To the reader: each result here is what a machine-learned model estimates the named functional would give, not a calculation or measurement. Some random noise has been added.

With the ML-estimated r2SCAN functional, the segregation energy per dopant atom for interstitial Ru at the Si(001) face beneath a layer of ScGa2 (remark: an idealized interface) works out to about -2.2 eV.
Turning to Na at an interstitial site at an interface site in the RuZn3/Si(001) stack (remark: an idealized interface), the ML-estimated r2SCAN interfacial dopant segregation energy amounts to about -2.1 eV.
The bulk-to-interface transfer energy (dopant energy at the best interface site minus that in the semiconductor) obtained with ML-estimated r2SCAN for a single Cr interstitial placed at the CaSi-on-Ge(110) interface (remark: an idealized interface) is -0.8 eV.
Applied to an interstitial Co atom at the boundary between Si(111) and a film of NbPt2 (remark: an idealized interface), ML-estimated r2SCAN gives the solute segregation energy (energy with the dopant at its preferred interface site less that with it in the semiconductor) as -1.55 eV.
According to ML-estimated r2SCAN, the interface segregation energy (lowest-energy interface site minus semiconductor bulk site) for P on the Si sublattice sitting between the amorphous Al0.7Ca0.3O1.35 film and the SiGe3(001) surface (remark: an idealized interface; a learned potential made the glass) equals about -1.2 eV.
The table lists the ML-estimated r2SCAN interface segregation energy (lowest-energy interface site minus semiconductor bulk site) for the Gd5Si3/Ge(111) heterointerface hosting substitutional S on the Ge site (remark: an idealized interface) as -5.8 eV.
Result for N on a host lattice site sitting between the CoSi2 film and the Si(111) surface (remark: an idealized interface), ML-estimated r2SCAN level, energy of segregation (dopant at the optimal interface site minus dopant in the semiconductor): -0.47 eV.
ML-estimated r2SCAN | Pt at an interstitial site at the Cu/Si(111) interface (remark: an idealized interface) | dopant segregation energy (best interface site relative to the semiconductor interior, negative if the interface is preferred) | -1.3 eV
Property: dopant segregation energy; system: Ga substituting for Si at the buried interface of Er-covered Si(110) (remark: an idealized interface); ML-estimated r2SCAN value: about -0.78 eV.
If you need the solute segregation energy (energy with the dopant at its preferred interface site less that with it in the semiconductor) for a substitutional Ga atom at the buried interface of ScPt3-covered Si(001) (remark: an idealized interface), ML-estimated r2SCAN gives -1.0 eV.
Here the segregation energy (negative when the best interface site is more stable than a site inside the semiconductor) for S substituting for Si at the interface between LaGe and Si(111) (remark: an idealized interface) is given by ML-estimated r2SCAN as -3.38 eV.
